compound & space group & functional & result \\
\hline
Ca2Ti2SnO8 & C2/m & ML-r2SCAN meta-GGA & high-frequency relative permittivity 4.1 \\
Li3MgSbO5 & P-1 & ML-r2SCAN meta-GGA & r2SCAN high-frequency relative permittivity 3.2 \\
Sc2GaBO6 & C2 & ML-r2SCAN meta-GGA & high-frequency relative permittivity 3.9 \\
K2Y3BO4N2 & P63/mmc & ML-r2SCAN meta-GGA & r2SCAN high-frequency relative permittivity 3.6 \\
MnN4H8Cl2 & C2/m & ML-HSE06 hybrid DFT & high-frequency relative permittivity 2.8 \\
BeBaS2 & Cm & ML-HSE06 hybrid DFT & high-frequency relative permittivity 4.6 \\
NiS & P42/mmc & ML-r2SCAN meta-GGA & r2SCAN high-frequency relative permittivity 13 \\
Mg5SeS4 & Immm & ML-HSE06 hybrid DFT & high-frequency relative permittivity 5.1 \\
La4Y2O9 & Cmcm & ML-HSE06, on the structure from r2SCAN & HSE06 electronic dielectric constant 3.8 \\
TiGeSe3 & C2 & ML-r2SCANh & high-frequency relative permittivity 11 \\
SrAgSbTe3 & P3 & ML-r2SCAN and r2SCAN+rVV10 & high-frequency relative permittivity 13 \\
Si34SnC37 & F-43m & ML-r2SCAN meta-GGA & r2SCAN high-frequency relative permittivity 6.9 \\
CsNpO2(CO3) & Pmn21 & ML-r2SCAN and HSE06 & high-frequency relative permittivity 2.7 \\
IF4 & I-4m2 & ML-r2SCAN and HSE06 & high-frequency relative permittivity 2.7 \\
Li3Cr2Mo2O11 & P-1 & ML-r2SCAN meta-GGA & high-frequency relative permittivity 5.4 \\
Tl2ScYSe4 & R-3m & ML-r2SCAN meta-GGA & r2SCAN high-frequency relative permittivity 8.0 \\